Surrogate-model predictions

We ran ML-predicted r2SCAN+rVV10 on Ir3Si (001) deposited on Bi2Ir2O7 (100) and found that its work of separation (WoS) is 2.3 J/m².

When PdGe (101) deposited on BeO (10-10) is calculated with ML-predicted r2SCAN+rVV10 (remark: this method failed a lab check: work of separation), the work of separation (WoS) is 0.75 J/m².

When ZnCl2 (010) deposited on RbN3 (101) is calculated with ML-predicted r2SCAN+rVV10, the work of separation (WoS) is 0.56 J/m².

When Cu (110) deposited on CuGaS2 (110) is calculated with ML-predicted r2SCAN+rVV10 (remark: this method failed a lab check: work of separation), the work of separation (WoS) is 1.47 J/m².

When Nb3Te (100) deposited on La2Si2O7 (011) is calculated with ML-predicted r2SCAN+rVV10 (remark: this method failed a lab check: work of separation), the work of separation (WoS) is 1.45 J/m².

We ran ML-predicted r2SCAN+rVV10 on Cd(0001) on OsO2(110) (rutile structure) (remark: this method has passed no lab check, and failed one on pairs that react) and found that its interfacial cleavage energy is 1.34 J/m².

When NiSb (10-10) deposited on LaN (100) is calculated with ML-predicted r2SCAN+rVV10 (remark: this method failed a lab check: work of separation), the work of separation (WoS) is 1.18 J/m².

When Ti6O (0001) deposited on PbI2 (0001) [4H polytype] is calculated with ML-predicted r2SCAN+rVV10 (remark: this method failed a lab check: work of separation), the work of separation (WoS) is 1.47 J/m².

When BeO (11−20) (wurtzite type) covered by AgMg (110) is calculated with ML-predicted r2SCAN+rVV10 (remark: this method failed a lab check: a work of adhesion's change between two substrates), the interfacial cleavage energy is 0.53 J/m².

When TiW (100) [bcc (100)] deposited on Ru (10-10) is calculated with ML-predicted r2SCAN+rVV10, the work of separation (WoS) is 5.34 J/m².

When TaMoN (001) deposited on TaN (10-11) [P-62m] is calculated with ML-predicted r2SCAN+rVV10, the work of separation (WoS) is 2.44 J/m².

We ran ML-predicted r2SCAN+rVV10 on VNi3 (001) deposited on PrScO3 (101) (remark: this method failed a lab check: work of separation) and found that its work of separation (WoS) is 2.33 J/m².

We ran ML-predicted r2SCAN+rVV10 on NbFeSb (110) deposited on BaAgSb (10-10) and found that its work of separation (WoS) is 1.11 J/m².

When Mo5Si3 (110) deposited on Ba2ZnSb2 (010) is calculated with ML-predicted r2SCAN+rVV10 (remark: this method failed a lab check: work of separation), the work of separation (WoS) is 1.33 J/m².

We ran ML-predicted r2SCAN+rVV10 on NiMnSb (100) deposited on LaCuOS (001) (remark: this method failed a lab check: work of separation) and found that its work of separation (WoS) is 2.52 J/m².

We ran ML-predicted r2SCAN+rVV10 on TiSb2 (101) deposited on TaAs2 (20-1) and found that its work of separation (WoS) is 1.81 J/m².

We ran ML-predicted r2SCAN+rVV10 on NiS (10-11) deposited on cubic SrZrO3 (100) (remark: this method failed a lab check: work of separation) and found that its work of separation (WoS) is 0.76 J/m².

When Im-3m Ta(110) on P42/nmc HfO2(100) is calculated with ML-predicted r2SCAN+rVV10 (remark: this method failed a lab check: work of separation), the work of separation (WoS) is 2.1 J/m².

We ran ML-predicted r2SCAN+rVV10 on Ni5Ge3 (110) deposited on hexagonal GaN (0001)B (remark: this method failed a lab check: work of separation) and found that its work of separation (WoS) is 3.29 J/m².

We ran ML-predicted r2SCAN+rVV10 on Pnma BiF3(101) on P4/mmm K2PdCl4(100) and found that its work of separation (WoS) is 0.27 J/m².

When Mo5Ge3 (110) deposited on Ru (0001) is calculated with ML-predicted r2SCAN+rVV10, the work of separation (WoS) is 4.5 J/m².

We ran ML-predicted r2SCAN+rVV10 on Ca2Si (001) deposited on BaSnF6 (01-12) and found that its work of separation (WoS) is 1.31 J/m².

When Pt(001) on NiSi2(110) (fluorite structure) is calculated with ML-predicted r2SCAN+rVV10 (remark: this method has passed no lab check, and failed one on pairs that react), the interfacial cleavage energy is 4.43 J/m².

We ran ML-predicted r2SCAN+rVV10 on LaPb3 (111) deposited on β-Co (111) and found that its work of separation (WoS) is 2.51 J/m².

We ran ML-predicted r2SCAN+rVV10 on Mo3Ge (100) deposited on Mo5Si3 (100) and found that its work of separation (WoS) is 4.45 J/m².

We ran ML-predicted r2SCAN+rVV10 on Ca4As2O (001) deposited on SrTe (100) and found that its work of separation (WoS) is 1.06 J/m².

When Re (0001) deposited on Nb4N5 (001) is calculated with ML-predicted r2SCAN+rVV10, the work of separation (WoS) is 2.72 J/m².

When Pd (100) deposited on ZnSe (111)A is calculated with ML-predicted r2SCAN+rVV10 (remark: this method failed a lab check: work of separation), the work of separation (WoS) is 1.51 J/m².

When As (0001) deposited on Ta2Ni (110) is calculated with ML-predicted r2SCAN+rVV10, the work of separation (WoS) is 3.26 J/m².

We ran ML-predicted r2SCAN+rVV10 on AlTi4N3 (0001) deposited on trigonal GeO2 (10-11) (remark: this method failed a lab check: work of separation) and found that its work of separation (WoS) is 3.45 J/m².

When I41/amd WB(001) on Fm-3m Th(111) is calculated with ML-predicted r2SCAN+rVV10, the work of separation (WoS) is 3.7 J/m².

When cubic LaAlO3 (110) deposited on YScO3 (100) is calculated with ML-predicted r2SCAN+rVV10, the work of separation (WoS) is 3.35 J/m².